Surrogate-model predictions

ML-predicted r²SCAN+rVV10 predicts that Be(0001) in contact with C49-structured ZrSi2(001) (remark: this method has passed no lab check, and failed one on pairs that react) has a work of separation W_sep of 2.3 J/m^2. ML-predicted r²SCAN+rVV10 predicts that C2/m CuAl(11-2) on Pm-3m SrMg(100) has a work of separation W_sep of 2.1 J/m^2. ML-predicted r²SCAN+rVV10 predicts that LaAlO3(10-14) [R-3c] with a NdAlO3(11-20) [R-3c] overlayer has a work of separation W_sep of 3.5 J/m^2. ML-predicted r²SCAN+rVV10 gives Y3GaO6(110) [Cmc21] with a TiO2(101) [I41/amd] overlayer a work of separation W_sep of 1.3 J/m^2. ML-predicted r²SCAN+rVV10 gives Re(0001) in contact with TiSi-terminated Mn5Si3-structured Ti5Si3(10−11) (remark: this method has passed no lab check, and failed one on pairs that react) a work of separation W_sep of 4 J/m^2. ML-predicted r²SCAN+rVV10 gives LiTa3O8(110) [C2/c] with a CuBSe2(110) [I-42d] overlayer a work of separation W_sep of 0.5 J/m^2. ML-predicted r²SCAN+rVV10 predicts that CaF2(110) [Fm-3m] with a FeCo(110) [Pm-3m] overlayer (remark: this method failed a lab check: work of separation) has a work of separation W_sep of 0.8 J/m^2. ML-predicted r²SCAN+rVV10 gives NiMnSb(110) [F-43m] with a NbP(101) [I41md] overlayer a work of separation W_sep of 2.8 J/m^2. ML-predicted r²SCAN+rVV10 gives TiAlN2(001) [P4/mmm] [rock salt (100)] with a Cu(111) [Fm-3m] overlayer a work of separation W_sep of 2.3 J/m^2. ML-predicted r²SCAN+rVV10 gives Te3SeO8(001) [P-1] with a ThN(111) [Fm-3m] overlayer (remark: this method failed a lab check: work of separation) a work of separation W_sep of 6.9 J/m^2. ML-predicted r²SCAN+rVV10 predicts that LiPd(10-10) [P-6m2] with a Mo(100) [Im-3m] overlayer has a work of separation W_sep of 3.6 J/m^2. ML-predicted r²SCAN+rVV10 predicts that Ag2O(100) [Pn-3m] with a MgSb2O6(100) [P42/mnm] overlayer has a work of separation W_sep of 1.6 J/m^2.